Estimates for ideal, clean interfaces

film of P4/mcc NbTe4(110) on P4/mbm Ta3B2(100) / estimated r2SCAN+rVV10 / ideal work of separation 2.71 J m-2
film of P-3m1 BaMg2As2(0001) on P63mc ZnS(0001)A [4H polytype] / estimated r2SCAN+rVV10 / ideal work of separation 0.54 J m-2
film of P4/mmm TaRu(110) on Pnma Ir2Si(001) / estimated r2SCAN+rVV10 / ideal work of separation 4.91 J m-2
P6222 NbSi2(0001) on C2/m MgV2O6(001) / estimated r2SCAN+rVV10 (remark: this method failed a lab check: work of separation) / ideal work of separation 1.34 J m-2
film of I-42d ZnSiAs2(100) on P4/nmm SrTiN2(001) / estimated r2SCAN+rVV10 / ideal work of separation 0.4 J m-2
film of Fm-3m ThN(111) on R-3c Zr3O(10-11) / estimated r2SCAN+rVV10 / ideal work of separation 2.54 J m-2
film of Cmcm YGe(111) on P63/mmc MoTe2(0001) / estimated r2SCAN+rVV10 (remark: this method failed a lab check: work of separation) / ideal work of separation 0.56 J m-2
film of I41/a CaMoO4(112) on P63/mmc TlInS2(0001) / estimated r2SCAN+rVV10 / ideal work of separation 0.28 J m-2